Estimates for ideal, clean interfaces

* tetragonal Ti<sub>2</sub>N(111) on fcc Pd(100): ML-r2SCAN+rVV10 interfacial work of separation 5.02 J/m^2
* cubic YSe(100) on cubic Ba<sub>2</sub>MgWO<sub>6</sub>(100): ML-r2SCAN+rVV10 (remark: this method failed a lab check: work of separation) interfacial work of separation 2.28 J/m^2